Approximate values from a learned model (not calculations)

When a-Sn19W10.7O70.2 is calculated with ML-r2SCAN+rVV10 (remark: a learned potential made the glass), the tensile modulus is 82 GPa. We ran ML-HSE06 on a learned potential's paths on Ni migration by the interstitial mechanism in Ni2TiO4 (Pnma) (charge: 2, path: the easiest) and found that its Em is 1.00 eV. When the (10-1) double perovskite La2NiPtO6 surface (from the bulk band edges) is calculated with ML-HSE06, the ionization potential is 5.85 eV. When a-Si20.7Ta8.3Sr4.3O66.6 is calculated with an ML model of a learned potential, the mass per unit volume is 3.86 g/cm^3. We ran ML-r2SCAN on Bi2O2Te (I4/mmm) and found that its formation energy is -0.97 eV/atom. We ran ML-r2SCAN on CoSn2 on AlGaSb2(001) and found that its energy per unit interface area is 0.59 J m⁻². When a Sb3Au gate on amorphous HfO2, with 4.5 O/nm² at the interface is calculated with ML-r2SCAN (remark: a learned potential made the glass; this method failed a lab check), the gate electrode EWF is 5.10 eV. When NbSe2(0001) (P63/mmc) with a TiTe2(0001) (P-3m1) overlayer is calculated with ML-r2SCAN+rVV10 (remark: this method failed a lab check), the ideal work of separation (W_sep) is 0.33 J m⁻². When Al3BiTe2Se2 (P1) is calculated with ML-r2SCAN+rVV10, the hole effective mass is 1.01 m_0. When Rb3Ti3RePb3O14 (C2/c) is calculated with ML-r2SCAN, the bulk elastic modulus is 33.8 GPa. When Sr(111) on Mo-ended Mo2B(001) (CuAl2 structure) is calculated with ML-r2SCAN+rVV10 (remark: this method failed a lab check), the separation work is 2.05 J m⁻². We ran ML-r2SCAN+U on the (0001) surface of Cs3RbRu2O8 (P-3m1) (from the bulk band edges) and found that its ionization potential is 3.57 eV.